Machine-learning estimates, not calculations

estimated r2SCAN+rVV10 predicts that P63/mmc Mg(10-10) on R-3m B6P(01-12) (remark: this method failed a lab check: work of separation) has a W_sep of 2.54 J m-2. estimated r2SCAN+rVV10 predicts that a film of hexagonal Ru(10-11) on orthorhombic BaPd(111) has a W_sep of 2.7 J m-2. estimated r2SCAN+rVV10 gives a film of orthorhombic CuSe2(101) on CuAu-I-type MnPt(001) a W_sep of 2.95 J m-2. estimated r2SCAN+rVV10 gives a film of monoclinic ZrTe3(001) on hexagonal CaIn2P2(10-10) (remark: this method failed a lab check: work of separation) a W_sep of 0.52 J m-2.